Compound & Symmetry & System & Theory & Remark & Result \\
\hline
orthorhombic Rh$_2$S$_3$ (100) with an orthorhombic Co$_2$Si (100) overlayer & - & - & ML-r2SCAN+rVV10 with HSE06 band edges & this method failed a lab check & electron barrier 0.45 eV \\
Ni2 Y1 Zn5 & Immm, No. 71 & - & ML-DFT (r2SCAN) & - & plasma frequency 5.42 eV \\
K4Hf8Nb2O23 & P1 & Mo on Hf's site, in the growth that favours it most & ML-r2SCAN with HSE06 band edges & further charges may be stable & formation energy with Fermi level in mid gap 0.27 eV \\
Ga3AsSe3 & R3m & - & ML-r2SCAN+rVV10 & - & predicted band gap 1.00 eV \\
Ru3Fe & Pm-3n & (210) surface & ML-DFT (r2SCAN) & - & work function 4.66 eV \\
Br6 Cr1 Fe1 & P$\bar{3}$1c, No. 163 & at a temperature of 300 K & ML-r2SCAN+U+rVV10 & - & isotopically pure lattice thermal conductivity 2.11 W/(m K) \\
CaHfO3/PbHf0.25Ti0.75O3 on BiAl0.25Sc0.75O3(001) & - & - & an ML model of a dielectric-dependent hybrid + SOC & this method failed a lab check & electron barrier from the first layer into the second -2.79 eV \\
F1 Ga1 S1 & Pnma, No. 62 & (210) face & ML-DFT (r2SCAN) & - & ionization potential 7.34 eV \\
B solute in hcp Co at 700 K & - & - & ML-DFT (r2SCAN) & - & free energy of segregation to grain boundaries -1.29 eV \\
tetragonal BaTiO$_3$ (100) with a trigonal Sb$_2$Te (0001) overlayer & - & - & ML-r2SCAN+rVV10 with HSE06 band edges & this method failed a lab check & electron barrier 0.73 eV \\
Rh(111) on C(001) (diamond structure) & - & - & ML-r2SCAN+rVV10 with HSE06 band edges & - & electron barrier 4.51 eV \\
Zn0.4375Cd0.5625Se/Hg0.25Cd0.75S0.375Se0.625 on InP(001) & - & - & ML-HSE06 + SOC & this method failed a lab check & electron barrier from the first layer into the second -0.57 eV \\